Task: estimate the ML-DFT-r2SCAN result for Cd3Pd in contact with ZrO2 (remark: a learned potential made the glass).
Answer: work of separation with slabs frozen at the interface geometry 0.60 J m⁻²

Q: What does ML-DFT-r2SCAN give for GaTa in contact with Al2O3, with 2 O/nm² at the interface (remark: a learned potential made the glass)?
A: The work of separation with slabs frozen at the interface geometry is 1.71 J m⁻².

Task: estimate the ML-DFT-r2SCAN result for Ti3Mo on amorphous Al2O3 (remark: a learned potential made the glass).
Answer: work of separation with slabs frozen at the interface geometry 3.70 J m⁻²

Task: estimate the ML-DFT-r2SCAN result for Rh3In in contact with Al2O3 (remark: a learned potential made the glass).
Answer: work of separation with slabs frozen at the interface geometry 0.94 J m⁻²

Task: estimate the ML-DFT-r2SCAN result for AlW on amorphous ZrO2 with 2 O/nm² between them (remark: a learned potential made the glass).
Answer: work of separation with slabs frozen at the interface geometry 3.10 J m⁻²

Task: estimate the ML-DFT-r2SCAN result for crystalline HfSbN2 in contact with HfO2, with 2 O/nm² at the interface (remark: a learned potential made the glass).
Answer: work of separation with slabs frozen at the interface geometry 3.10 J m⁻²

Q: What does ML-DFT-r2SCAN give for AuBe on amorphous HfSiO4 (remark: a learned potential made the glass)?
A: The work of separation with slabs frozen at the interface geometry is 1.66 J m⁻².

Q: What does ML-DFT-r2SCAN give for ScTi in contact with HfSiO4 (remark: a learned potential made the glass)?
A: The work of separation with slabs frozen at the interface geometry is 3.45 J m⁻².

Q: What does ML-DFT-r2SCAN give for Ba3Ni in contact with ZrO2, with 2 O/nm² at the interface (remark: a learned potential made the glass)?
A: The work of separation with slabs frozen at the interface geometry is 2.96 J m⁻².

Q: What does ML-DFT-r2SCAN give for largely disordered Lu in contact with Al2O3 (remark: a learned potential made the glass)?
A: The work of separation with slabs frozen at the interface geometry is 4.92 J m⁻².

Task: estimate the ML-DFT-r2SCAN result for crystalline W3ZnN4 in contact with HfO2 (remark: a learned potential made the glass).
Answer: work of separation with slabs frozen at the interface geometry 1.68 J m⁻²

Task: estimate the ML-DFT-r2SCAN result for crystalline HfW in contact with Al2O3, with 4.5 O/nm² at the interface (remark: a learned potential made the glass).
Answer: work of separation with slabs frozen at the interface geometry 2.90 J m⁻²

Q: What does ML-DFT-r2SCAN give for crystalline AlIr in contact with HfO2 (remark: a learned potential made the glass)?
A: The work of separation with slabs frozen at the interface geometry is 2.81 J m⁻².

Q: What does ML-DFT-r2SCAN give for Ni3Al in contact with SiO2 (remark: a learned potential made the glass)?
A: The work of separation with slabs frozen at the interface geometry is 0.72 J m⁻².

Q: What does ML-DFT-r2SCAN give for crystalline V3TiN4 in contact with Al2O3 (remark: a learned potential made the glass)?
A: The work of separation with slabs frozen at the interface geometry is 1.14 J m⁻².

Q: What does ML-DFT-r2SCAN give for CdCo in contact with HfSiO4 (remark: a learned potential made the glass)?
A: The work of separation with slabs frozen at the interface geometry is 0.31 J m⁻².

Q: What does ML-DFT-r2SCAN give for crystalline MgW in contact with ZrO2 (remark: a learned potential made the glass)?
A: The work of separation with slabs frozen at the interface geometry is 3.02 J m⁻².

Q: What does ML-DFT-r2SCAN give for crystalline Ni3Ir in contact with ZrO2, with 7 O/nm² at the interface (remark: a learned potential made the glass)?
A: The work of separation with slabs frozen at the interface geometry is 2.07 J m⁻².

Task: estimate the ML-DFT-r2SCAN result for AuIr in contact with SiO2 (remark: a learned potential made the glass).
Answer: work of separation with slabs frozen at the interface geometry 0.10 J m⁻²

Q: What does ML-DFT-r2SCAN give for Mg3Fe in contact with HfO2 (remark: a learned potential made the glass)?
A: The work of separation with slabs frozen at the interface geometry is 1.80 J m⁻².

Q: What does ML-DFT-r2SCAN give for crystalline Pd in contact with HfO2 (remark: a learned potential made the glass)?
A: The work of separation with slabs frozen at the interface geometry is 1.11 J m⁻².

Task: estimate the ML-DFT-r2SCAN result for largely disordered Ca3Ni in contact with HfSiO4 (remark: a learned potential made the glass).
Answer: work of separation with slabs frozen at the interface geometry 2.91 J m⁻²

Task: estimate the ML-DFT-r2SCAN result for Mg3Sr in contact with HfO2, with 2 O/nm² at the interface (remark: a learned potential made the glass).
Answer: work of separation with slabs frozen at the interface geometry 2.56 J m⁻²

Q: What does ML-DFT-r2SCAN give for crystalline HfSbN2 on amorphous ZrO2 with 4.5 O/nm² between them (remark: a learned potential made the glass)?
A: The work of separation with slabs frozen at the interface geometry is 4.21 J m⁻².

Q: What does ML-DFT-r2SCAN give for largely disordered Re3Ca on amorphous HfSiO4 with 2 O/nm² between them (remark: a learned potential made the glass)?
A: The work of separation with slabs frozen at the interface geometry is 2.76 J m⁻².

Task: estimate the ML-DFT-r2SCAN result for largely disordered Al3Pb in contact with ZrO2 (remark: a learned potential made the glass).
Answer: work of separation with slabs frozen at the interface geometry 1.67 J m⁻²

Q: What does ML-DFT-r2SCAN give for Nb3Pt in contact with SiO2 (remark: a learned potential made the glass)?
A: The work of separation with slabs frozen at the interface geometry is 1.82 J m⁻².

Task: estimate the ML-DFT-r2SCAN result for AlRe on amorphous Al2O3 with 2 O/nm² between them (remark: a learned potential made the glass).
Answer: work of separation with slabs frozen at the interface geometry 2.37 J m⁻²

Task: estimate the ML-DFT-r2SCAN result for TaBi in contact with ZrO2, with 7 O/nm² at the interface (remark: a learned potential made the glass).
Answer: work of separation with slabs frozen at the interface geometry 2.23 J m⁻²

Q: What does ML-DFT-r2SCAN give for W3Pt on amorphous Al2O3 (remark: a learned potential made the glass)?
A: The work of separation with slabs frozen at the interface geometry is 2.27 J m⁻².

Task: estimate the ML-DFT-r2SCAN result for Bi3Cu in contact with Al2O3 (remark: a learned potential made the glass).
Answer: work of separation with slabs frozen at the interface geometry 0.18 J m⁻²

Task: estimate the ML-DFT-r2SCAN result for largely disordered TaNb on amorphous HfO2 (remark: a learned potential made the glass).
Answer: work of separation with slabs frozen at the interface geometry 3.43 J m⁻²